Learned estimates of DFT results for materials that may not exist (not simulated directly)

ML-r2SCAN+rVV10 run on LiF (100) on top of tetragonal GeO2 (110) (remark: this method failed a lab check) finished: work of separation = 0.55 J/m²
ML-HSE06 on a learned potential's paths run on Ca2InAlO5 [P6_3/mmc, #194], vacancy-mediated oxygen self-diffusion, ion charge: -2, path: the easiest finished: migration barrier = 0.73 eV
ML-r2SCAN+rVV10 run on In3SbSe4S4 [Cm, #8], (001) slab finished: γ_surf = 0.17 J/m²
ML-r2SCAN+rVV10 run on single-layer arsenene in contact with TaN (110) finished: unrelaxed work of separation W_sep = 3.05 J/m²
ML-HSE06+SOC run on In0.75Al0.25As0.5625P0.4375/In0.5625Ga0.4375As interface, (001) orientation, at the in-plane lattice constant of Cd0.125Mg0.875Se (remark: this method failed a lab check) finished: valence band offset Ev(In0.75Al0.25As0.5625P0.4375) − Ev(In0.5625Ga0.4375As) = -0.30 eV
ML-r2SCAN meta-GGA run on CaHfMgSe3S [P-1, #2] finished: high-frequency dielectric constant ε∞ (r2SCAN) = 6.92
ML-HSE06 hybrid DFT run on Cd2TeI6Cl9 [P-1] finished: estimated bandgap = 1.48 eV
ML-r2SCAN+rVV10 run on Dy5C2Br9 [P2_1/c, #14], (100) slab finished: γ_surf = 0.25 J/m²